Estimates for ideal, clean interfaces

crystal & theory & remark & work of separation [J/m²] \\
\hline
P6/mmm LaZn$_5$(10$\bar{1}$0)/Fmmm Cs$_2$P$_3$(001) interface & ML-predicted r²SCAN+rVV10 & this method failed a lab check: work of separation & 0.3 \\